Machine-learning estimates, not calculations

- 4H-SiC (No. 186), Cl_Si-P_C associate: surrogate DFT-HSE06 binding energy of the complex (isolated defects minus complex) for (Cl_Si-P_C)[0] from Cl_Si[1−] + P_C[1+] 1.62 eV
- molybdenite (MoS2) (No. 194), Hf_Mo-Y_Mo associate: surrogate DFT-HSE06 binding energy of the complex (isolated defects minus complex) for n-type limit, EF = Ec -1.42 eV
- zinc-blende SiGe (No. 216), B_Ge-Ge_Si associate, chemically ordered alloy: surrogate DFT-HSE06 binding energy of the complex (isolated defects minus complex) for n-type limit, EF = Ec 0.05 eV
- quartz (SiO2) (No. 154), C_i-K_i associate: estimated DFT-HSE06 binding energy of the complex (isolated defects minus complex) for EF = Ev + Eg/2 0.68 eV
- bixbyite In2O3, W_In-W_In associate: ML-DFT-HSE06 binding energy of the complex (isolated defects minus complex) for (W_In-W_In)[4+] from W_In[3+] + W_In[3+] + 2 e⁻ -0.97 eV
- m-HfO2, In_Hf-Nb_Hf associate: ML-predicted DFT-HSE06 binding energy of the complex (isolated defects minus complex) for (In_Hf-Nb_Hf)[2−] from In_Hf[1−] + Nb_Hf[1−] -0.16 eV
- 2H-WSe2, Sn_W-Zn_W associate: ML-estimated DFT-HSE06 binding energy of the complex (isolated defects minus complex) for neutral defects 0.39 eV
- beta-Ga2O3 (C2/m), Zr on Ga's site next to interstitial Li: surrogate DFT-HSE06 binding energy of the complex (isolated defects minus complex) for neutral defects -0.39 eV
- diamond cubic Si (Fd-3m), interstitial H next to interstitial Ni: ML-estimated DFT-HSE06 binding energy of the complex (isolated defects minus complex) for p-type limit, EF = Ev 0.26 eV
- zinc-blende AlAs (No. 216), Nb_Al-V_Al associate: ML-predicted DFT-HSE06 binding energy of the complex (isolated defects minus complex) for (Nb_Al-V_Al)[2+] from Nb_Al[2+] + V_Al[0] 0.39 eV
- rutile GeO2 (P42/mnm), Ta on Ge's site next to Y on Ge's site: estimated DFT-HSE06 binding energy of the complex (isolated defects minus complex) for (Ta_Ge-Y_Ge)[1+] from Ta_Ge[1+] + Y_Ge[0] 0.38 eV
- c-BAs, F_As-Sn_B associate: ML-DFT-HSE06 binding energy of the complex (isolated defects minus complex) for (F_As-Sn_B)[0] from F_As[1−] + Sn_B[1+] 2.26 eV
- monoclinic HfZrO4 (No. 7), Ga_Hf-P_Hf associate, chemically ordered alloy: surrogate DFT-HSE06 binding energy of the complex (isolated defects minus complex) for n-type limit, EF = Ec -0.51 eV
- monoclinic ZrO2 (No. 14), Be_Zr-N_O associate: ML-DFT-HSE06 binding energy of the complex (isolated defects minus complex) for (Be_Zr-N_O)[0] from Be_Zr[2−] + N_O[2+] 2.21 eV
- ceria (CeO2) (Fm-3m), Se on O's site next to interstitial N: ML-predicted DFT-HSE06 binding energy of the complex (isolated defects minus complex) for neutral defects 0.26 eV
- zircon-type HfSiO4, Mn_Si-P_Hf associate: ML-DFT-HSE06 binding energy of the complex (isolated defects minus complex) for p-type limit, EF = Ev -0.25 eV
- MgO (Fm-3m), In on Mg's site next to interstitial Fe: ML-DFT-HSE06 binding energy of the complex (isolated defects minus complex) for (In_Mg-Fe_i)[2+] from In_Mg[1+] + Fe_i[1+] -0.5 eV
- sinoite (Si2N2O), Mo_Si-N_i associate: ML-predicted DFT-HSE06 binding energy of the complex (isolated defects minus complex) for neutral defects 1.82 eV
- zinc-blende GaAs (No. 216), H_i-O_i associate: surrogate DFT-HSE06 binding energy of the complex (isolated defects minus complex) for neutral defects 0.46 eV
- cubic C (No. 227), Mg_C-Ni_i associate: ML-estimated DFT-HSE06 binding energy of the complex (isolated defects minus complex) for neutral defects 4.33 eV
- w-AlN, Hf_Al-Co_i associate: estimated DFT-HSE06 binding energy of the complex (isolated defects minus complex) for (Hf_Al-Co_i)[3+] from Hf_Al[1+] + Co_i[2+] -1.09 eV
- hexagonal La2O3 (No. 164), Mo_La-Mn_i associate: ML-predicted DFT-HSE06 binding energy of the complex (isolated defects minus complex) for (Mo_La-Mn_i)[1−] from Mo_La[1−] + Mn_i[0] 1.41 eV
- C-type Sc2O3, Mo_Sc-Fe_i associate: ML-estimated DFT-HSE06 binding energy of the complex (isolated defects minus complex) for (Mo_Sc-Fe_i)[2+] from Mo_Sc[1+] + Fe_i[1+] 0.15 eV
- hexagonal BN, B_N-Re_B associate: surrogate DFT-HSE06 binding energy of the complex (isolated defects minus complex) for neutral defects 4.15 eV